Surrogate-model predictions

| compound | method | remark | work of separation [J/m²] |
|---|---|---|---|
| Ag(001) on an Y2Si2O7(111) substrate | ML-r²SCAN+rVV10 | this method failed a lab check: a work of adhesion's change between two substrates | 0.67 |
| In(101) on a Co-ended CoSi(111) substrate | ML-r²SCAN+rVV10 | this method has passed no lab check, and failed one on pairs that react | 2 |
| Na(110) (Im-3m)/TiSb2(110) (I4/mcm) stack | ML-r²SCAN+rVV10 | - | 1.09 |
| YSi2(10-11) (P6/mmm)/Hf5Si3(10-10) (P6_3/mcm) stack | ML-r²SCAN+rVV10 | - | 3.05 |
| TiRe(110) (Pm-3m)/Ti(10-11) (P6_3/mmc) stack | ML-r²SCAN+rVV10 | - | 4.94 |
| Yb(100) (Fm-3m)/Dy(0001) (P6_3/mmc) stack | ML-r²SCAN+rVV10 | - | 1.67 |
| P63/mmc Hf2S(10-10) on Pm-3m PrB6(111) | ML-r²SCAN+rVV10 | - | 1.59 |
| P-6m2 LiPd(10-11) on P21/c MoO2(010) | ML-r²SCAN+rVV10 | - | 1.79 |